# Output of a DFT surrogate for real and hypothetical materials

orthorhombic Zr₂AuGa₃ (space group Fmmm, orthorhombic) was studied in ML-r²SCAN, where its lowest plasmon frequency equals 15.2 eV.
Within ML-r²SCAN, orthorhombic CuGe₃Rh₄ (space group Pmn2₁, orthorhombic) is found to have a lowest plasmon frequency of 20.1 eV.
trigonal strontium disilicide (SrSi₂) (space group P3̄m1, trigonal) was studied in ML-r²SCAN, where its lowest plasmon frequency equals 13.3 eV.
Within ML-r²SCAN, CaSb5 (space group Immm) is found to have a lowest plasmon frequency of 14.9 eV.
Within ML-r²SCAN, tetragonal ZnNi₄Sb₂P₃Ir₂ (space group P4/mmm, tetragonal) is found to have a lowest plasmon frequency of 19.8 eV.
Within ML-r²SCAN, hexagonal Be₂Ta₃N₄ (space group P6₃/mmc, hexagonal) is found to have a lowest plasmon frequency of 15.5 eV.
monoclinic Ti₃Hf₃Au₂ (space group C2/m, monoclinic) was studied in ML-r²SCAN, where its lowest plasmon frequency equals 15.2 eV.
orthorhombic Al₁₅Ga₁₂Sb₈ (space group Pnnm, orthorhombic) was studied in ML-r²SCAN, where its lowest plasmon frequency equals 15.2 eV.
Within ML-r²SCAN, cubic Ba₄SrLa₃N₆ (space group Im3̄m, cubic) is found to have a lowest plasmon frequency of 2.0 eV.
Within ML-r²SCAN, tetragonal YMg₂Pd₅ (space group I4/mmm, tetragonal) is found to have a lowest plasmon frequency of 9.9 eV.
Within ML-r²SCAN, Ba9CaSi6SnGe7 (space group P-6m2) is found to have a lowest plasmon frequency of 11.2 eV.
LaTaLi (space group P-62m) was studied in ML-r²SCAN, where its lowest plasmon frequency equals 11.9 eV.
rhombohedral Ba₃Ni₇As₂ (space group R3̄m, rhombohedral) was studied in ML-r²SCAN, where its lowest plasmon frequency equals 11.4 eV.
UCo6Sn6 (space group P6/mmm) was studied in ML-r²SCAN, where its lowest plasmon frequency equals 16.0 eV.
tetragonal Sr₂Ni₃ZnSi₄ (space group P4̄m2, tetragonal) was studied in ML-r²SCAN, where its lowest plasmon frequency equals 15.2 eV.
Within ML-r²SCAN, orthorhombic Ba₂IrSn₁₀ (space group Pbam, orthorhombic) is found to have a lowest plasmon frequency of 12.3 eV.
Within ML-r²SCAN, tetragonal Sr₂RhNi₃P₄ (space group P4̄m2, tetragonal) is found to have a lowest plasmon frequency of 17.2 eV.
Within ML-r²SCAN, tetragonal SrTaMnP₂ (space group I4̄m2, tetragonal) is found to have a lowest plasmon frequency of 16.3 eV.
hexagonal Sc₁₀SiPbS₁₀ (space group P6̄, hexagonal) was studied in ML-r²SCAN, where its lowest plasmon frequency equals 17.9 eV.
Within ML-r²SCAN, Mg3Mn3Ni15Ag (space group Cmmm) is found to have a lowest plasmon frequency of 10.9 eV.
Within ML-r²SCAN, orthorhombic BaPdSi (space group Pnma, orthorhombic) is found to have a lowest plasmon frequency of 10.8 eV.
Within ML-r²SCAN, hexagonal Rh₂AuGe₃ (space group P6₃/mmc, hexagonal) is found to have a lowest plasmon frequency of 17.2 eV.
monoclinic ZrTa₄N (space group C2/c, monoclinic) was studied in ML-r²SCAN, where its lowest plasmon frequency equals 20.5 eV.
Within ML-r²SCAN, cubic CuSn₂O₄ (space group Fd3̄m, cubic) is found to have a lowest plasmon frequency of 1.4 eV.